formula & symmetry & case & functional & remark & result \\
\hline
IrCdS & P21/c & Cd vacancy, in the growth that favours it most & ML-r2SCAN with HSE06 band edges & further charges may be stable & formation energy with Fermi level in mid gap 1.40 eV \\
FeY₂Li₂S₅ & Cm, No. 8 & nitrogen-for-sulfur substitution, in the growth that favours it most & ML-r2SCAN with HSE06 band edges & further charges may be stable & formation energy with Fermi level in mid gap 2.10 eV \\
InYO₃ & P6₃cm, No. 185 & promethium-for-yttrium substitution, in the growth that favours it most & ML-r2SCAN with HSE06 band edges & further charges may be stable & formation energy with Fermi level in mid gap 0.18 eV \\
Cu2GaO2N & Cmc21 & interstitial O & an ML model of the study of a defect (r2SCAN, against HSE06's band edges) & further charges may be stable & defect's formation energy in mid-gap, under the growth that favours it 2.66 eV \\
MgF2 & Pbcn & interstitial B, in the growth that favours it most & ML-r2SCAN with HSE06 band edges & further charges may be stable & formation energy with Fermi level in mid gap 3.25 eV \\
YZnPO & R-3m & N on O's site, in the growth that favours it most & ML-r2SCAN with HSE06 band edges & further charges may be stable & formation energy with Fermi level in mid gap -0.26 eV \\
Ga₂Sr₃P₄ & C2/c, No. 15 & gallium self-interstitial, in the growth that favours it most & ML-r2SCAN with HSE06 band edges & further charges may be stable & formation energy with Fermi level in mid gap 2.17 eV \\
Lu₄BaSi₅O₁₇ & P2₁/m, No. 11 & barium-on-lutetium antisite defect, in the growth that favours it most & ML-r2SCAN with HSE06 band edges & further charges may be stable & formation energy with Fermi level in mid gap 1.14 eV \\